At the ML-HSE06 level, amorphous Se₄₉Si₂₄Te₂₇ (remark: a learned potential made the glass) shows a predicted gap without tail states of 2.15 eV. According to ML-r²SCAN, Ta17.4Si10.2Y3.4O69 glass (remark: a learned potential made the glass) has a predicted gap with tail states of 3.84 eV.